Estimated by a model fitted to DFT

1. MgO (space group Fm-3m), Re migration by the interstitial mechanism, rock-salt, charge +1: ML-HSE06 kinetic barrier to long-range diffusion 1.26 eV
2. fluorite CeO2, Ni atom occupying a Ce site beside a C_O substitution: surrogate HSE06 reaction energy gain for C_O(-2) + Ni_Ce(-2) → C_O–Ni_Ce(-4) 0.31 eV
3. bixbyite Sc2O3, Sr substituting Sc and migrating via a Sc vacancy carrying total charge -4: ML-predicted r2SCAN migration barrier 2.8 eV
4. bixbyite In2O3, Lu on In's site next to interstitial N: ML-predicted HSE06 binding energy (positive if they attract) (Fermi level at the host's own trapped hole's level) -0.04 eV
5. wurtzite GaN, Sr atom occupying a Ga site paired with an extra, interstitial Mn atom: surrogate HSE06 binding energy when E_F lies at mid-gap 1.41 eV
6. molybdenite (MoS2) (space group P63/mmc), single Si atom replacing S and Ga at a site normally held by Mo on neighbouring sites: ML-estimated HSE06 binding energy (positive if they attract) (Ga_Mo(-2) + Si_S(-1) → Ga_Mo–Si_S(-3)) 0.07 eV
7. hexagonal GeO2, substitutional S on the O site directly beside one Al atom in place of a host Ge atom: ML-predicted HSE06 binding energy of the pair in charge state +4 3.17 eV
8. GaAs (space group F-43m), mobile interstitial I in charge state +1, zinc-blende: ML-estimated HSE06 migration enthalpy 1.2 eV
9. HfO2 (space group Pca21), I on the O site next to an O interstitial: ML-HSE06 binding energy at E_F = the conduction band's bottom 0.73 eV
10. sinoite (Si2N2O), B_Si-Na_Si complex: estimated HSE06 (remark: shallow levels aren't counted) E_C − ε(-2/-3) 3.34 eV
11. SiC (space group P63mc), I(C) diffusing via V(C), q = -1, 4H: ML-predicted r2SCAN activation energy for migration 4.38 eV
12. diamond-cubic Ge (space group Fd-3m), substitutional B on the Ge site next to F at an interstitial site: estimated HSE06 (remark: shallow levels aren't counted) position of the 0/-2 level above the VBM 0.58 eV
13. wurtzite AlN (space group P63mc), Mn on Al's site next to interstitial vanadium (V, which isn't a vacancy): surrogate hybrid DFT (HSE06) (remark: shallow levels aren't counted) E(1+/2+) - E_VBM 1.9 eV
14. ZB InP, complex of lanthanum substituting for indium and substitutional oxygen on the phosphorus sublattice: ML-predicted HSE06 binding energy (positive if they attract) (Fermi level at mid-gap) 0.71 eV
15. cubic BN, Ru interstitial with charge +1: estimated HSE06 migration barrier 1.62 eV
16. bulk 2H-WSe2, N on Se's site next to interstitial Be: estimated HSE06 association energy for N_Se(-1) + Be_i(+2) → N_Se–Be_i(+1) 2.04 eV
17. ZrO2 (space group P42/nmc), interstitial Mo atom, q = +2, tetragonal: surrogate r2SCAN activation energy for migration 2.2 eV
18. beta-Ga2O3 (space group C2/m), K interstitial paired with a single Cu atom replacing Ga at nearest-neighbour distance: ML-HSE06 (remark: shallow levels aren't counted) +2/+1 charge-state transition energy above the VBM 0.26 eV
19. diamond cubic Si (space group Fd-3m), interstitial Cl next to interstitial vanadium (V, which isn't a vacancy): estimated hybrid DFT (HSE06) (remark: shallow levels aren't counted) (2+/+) level relative to the valence band maximum 0.43 eV
20. hexagonal La2O3 (space group P-3m1), complex of a calcium atom occupying a lanthanum site and tin at a lanthanum site: ML-predicted HSE06 binding energy with pair and constituents neutral 3.86 eV
21. zinc-blende GaSb, 0 state of the Mn_Ga–V_Ga complex: estimated r2SCAN hopping barrier for long-range diffusion 1.39 eV
22. alpha-Al2O3, single Sc atom replacing Al with one Be atom in place of a host Al atom as its nearest neighbour: ML-estimated HSE06 (remark: shallow levels aren't counted) ε(+1/0) − E_V 0.92 eV
23. AlAs (space group F-43m), migration of interstitial Ta, zinc-blende, charge 0: estimated HSE06 diffusion barrier 1.95 eV
24. rutile SnO2 (space group P42/mnm), C on O's site next to interstitial vanadium (V, which isn't a vacancy): ML-DFT-HSE06 (remark: shallow levels aren't counted) transition level above valence band (+5/+3) 1.31 eV